Machine-learning estimates, not calculations

{"formula": "diamond cubic Si", "sg": "Fd-3m", "case": "substitutional Ag on the Si sublattice paired with a Cr_i interstitial", "xc": "ML-HSE06", "binding energy with pair and constituents neutral [eV]": 1.76}